ML estimates for real and hypothetical materials (not simulated directly):

ML-r2SCAN meta-GGA run on La3PtSi3 (C2/m) finished: compression modulus = 77 GPa
ML-r2SCAN meta-GGA run on TaMo7C8 (P-6m2) finished: compression modulus = 361 GPa
ML-DFT (PBEsol) run on Na₂Ti₅Bi₄P₈W₁₀ (P-3m1, trigonal) finished: compression modulus = 99 GPa
ML-r²SCAN+rVV10 run on HfZr₂Se₄O (P-62m, hexagonal) finished: compression modulus = 77 GPa
ML-r²SCAN+rVV10 run on Nb₁₀V₂Te₁₂Mo₃Se₈ (P-3m1, trigonal) finished: compression modulus = 61 GPa
ML-r²SCAN+rVV10 run on Tl₅Sn₆I (P-6m2, hexagonal) finished: compression modulus = 34 GPa
ML-r2SCAN meta-GGA run on Y₂MnIr₃P₄ (P-4m2, tetragonal) finished: compression modulus = 167 GPa
ML-r2SCAN meta-GGA run on AlSnPO6 (P312) finished: compression modulus = 250 GPa